Surrogate-model predictions

At the ML-r²SCAN+rVV10 level, Al(111) on top of W-terminated tungsten carbide-type WC(0001) (remark: this method has passed no lab check, and failed one on pairs that react) shows a work of separation of 4.4 J/m². According to ML-r²SCAN+rVV10, a film of orthorhombic LaRh(010) on tetragonal Nb5Se4(110) has a work of separation of 1.3 J/m². At the ML-r²SCAN+rVV10 level, a film of hexagonal Hf(10-11) on tetragonal ZnGeAs2(100) (remark: this method failed a lab check: work of separation) shows a work of separation of 3 J/m². At the ML-r²SCAN+rVV10 level, a film of monoclinic AlNbO4(001) on tetragonal CuInS2(101) shows a work of separation of 0.5 J/m². At the ML-r²SCAN+rVV10 level, a film of cubic Mo3Si(110) on cubic Lu2O3(110) (remark: this method failed a lab check: work of separation) shows a work of separation of 2.2 J/m². At the ML-r²SCAN+rVV10 level, K(110) on CaMoO4(001) (scheelite structure) (remark: this method failed a lab check: a work of adhesion's change between two substrates) shows a work of separation of 0.6 J/m². At the ML-r²SCAN+rVV10 level, I4/mmm MoSi2(101) on P63/m Si3N4(10-10) (remark: this method failed a lab check: work of separation) shows a work of separation of 2.5 J/m². At the ML-r²SCAN+rVV10 level, a film of cubic Ca(111) on cubic LaSn3(100) shows a work of separation of 1.9 J/m².